Neural-network predictions for known or invented materials.

Compound; Space group; System; Method; Result
lanthanum silver oxide LaAgO2; P-1; -; ML-r²SCAN; r2SCAN-BTE orientationally averaged lattice thermal conductivity at 300 K in the isotopically pure limit 3.9 W m-1 K-1
potassium indium oxide K3InO3; P21/c; at 300 K; ML-r²SCAN+rVV10; isotopically pure κph 1.13 W m-1 K-1
Na2CuP; Cmcm; at 300 K; ML-r²SCAN; isotopically pure κph 2.57 W m-1 K-1
Ba6Bi2Nb2O23Rb3V3; P-1; -; ML-r²SCAN; r2SCAN-BTE orientationally averaged lattice thermal conductivity at 300 K in the isotopically pure limit 0.75 W m-1 K-1
As4CdGa4S; R3m; -; ML-r²SCAN+rVV10; r2SCAN-BTE orientationally averaged lattice thermal conductivity at 300 K in the isotopically pure limit 16.7 W m-1 K-1
O7Sb2Zn2; Fd-3m; at 300 K; ML-r²SCAN; isotopically pure κph 4.1 W m-1 K-1
barium lanthanum zinc oxide BaLa2ZnO5; P63/m; temperature: 300; ML-r²SCAN; r2SCAN-BTE orientationally averaged lattice thermal conductivity at 300 K in the isotopically pure limit 2.20 W m-1 K-1
Li3P7Te; P21/m; at 300 K; ML-r²SCAN; isotopically pure κph 2.15 W m-1 K-1
Lu2V3H2N3O7; C2/c; at 300 K; ML-r²SCAN+U+rVV10; isotopically pure κph 4.5 W m-1 K-1
Cu6Fe2S8Si; P4/mmm; at 300 K; ML-r²SCAN; isotopically pure κph 3.5 W m-1 K-1
thallium protactinium telluride Tl2PaTe3; C2/m; -; ML-r²SCAN+rVV10; r2SCAN-BTE orientationally averaged lattice thermal conductivity at 300 K in the isotopically pure limit 0.80 W m-1 K-1
calcium mercury selenide Ca2HgSe3; Fdd2; temperature: 300; ML-r²SCAN; r2SCAN-BTE orientationally averaged lattice thermal conductivity at 300 K in the isotopically pure limit 0.60 W m-1 K-1
praseodymium manganese iron oxide PrMn3Fe4O12; P21/c; at 300 K; ML-r²SCAN+U; isotopically pure κph 5.5 W m-1 K-1
Al4CaGa2O14PtSi; P-1; temperature: 300; ML-r²SCAN; r2SCAN-BTE orientationally averaged lattice thermal conductivity at 300 K in the isotopically pure limit 6.9 W m-1 K-1
zinc scandium indium sulfide ZnScInS4; Imma; at 300 K; ML-r²SCAN; isotopically pure κph 5.9 W m-1 K-1
AsO6RbW; P312; -; ML-r²SCAN; r2SCAN-BTE orientationally averaged lattice thermal conductivity at 300 K in the isotopically pure limit 2.94 W m-1 K-1
SnS; P21/m; temperature: 300; ML-r²SCAN+rVV10; r2SCAN-BTE orientationally averaged lattice thermal conductivity at 300 K in the isotopically pure limit 1.79 W m-1 K-1
CdP4Pb3Se16Sn2; C2; -; ML-r²SCAN; r2SCAN-BTE orientationally averaged lattice thermal conductivity at 300 K in the isotopically pure limit 0.34 W m-1 K-1
Y4MgSi3O13; P63; at 300 K; ML-r²SCAN; isotopically pure κph 1.68 W m-1 K-1
Ca4SnS5; I4; -; ML-r²SCAN+rVV10; r2SCAN-BTE orientationally averaged lattice thermal conductivity at 300 K in the isotopically pure limit 4.2 W m-1 K-1
lithium scandium hafnium sulfide LiScHfS4; Imma; temperature: 300; ML-r²SCAN+D4; r2SCAN-BTE orientationally averaged lattice thermal conductivity at 300 K in the isotopically pure limit 5.8 W m-1 K-1
Y4Th3C3N12; C2/c; temperature: 300; ML-r²SCAN; r2SCAN-BTE orientationally averaged lattice thermal conductivity at 300 K in the isotopically pure limit 2.66 W m-1 K-1
Fe4Ga2O37P12; Cmcm; at 300 K; ML-r²SCAN+U; isotopically pure κph 1.99 W m-1 K-1
BaLi2O14P4Si; P-1; at 300 K; ML-r²SCAN; isotopically pure κph 2.68 W m-1 K-1
ordered Cd0.25Zn0.75BeSe2; R3; at 300 K; ML-r²SCAN+rVV10; isotopically pure κph 9.7 W m-1 K-1
zinc molybdenum telluride Zn2MoTe4; I-42m; temperature: 300; ML-r²SCAN+rVV10; r2SCAN-BTE orientationally averaged lattice thermal conductivity at 300 K in the isotopically pure limit 4.1 W m-1 K-1
yttrium molybdenum chloride YMoCl6; R-3; at 300 K; ML-r²SCAN+U; isotopically pure κph 1.76 W m-1 K-1
As2Bi2O3Se3; R3m; at 300 K; ML-r²SCAN+rVV10; isotopically pure κph 1.44 W m-1 K-1
Br2Cl3La2O20Sc10Y3; P-1; -; ML-r²SCAN; r2SCAN-BTE orientationally averaged lattice thermal conductivity at 300 K in the isotopically pure limit 3.3 W m-1 K-1
BeMgO12Pd2Te2; P-31c; at 300 K; ML-r²SCAN; isotopically pure κph 14.4 W m-1 K-1
barium cadmium zinc selenide BaCd18Zn17Se36; P21/m; -; ML-r²SCAN; r2SCAN-BTE orientationally averaged lattice thermal conductivity at 300 K in the isotopically pure limit 2.02 W m-1 K-1
In3Bi9P4S24; P21; temperature: 300; ML-r²SCAN; r2SCAN-BTE orientationally averaged lattice thermal conductivity at 300 K in the isotopically pure limit 0.48 W m-1 K-1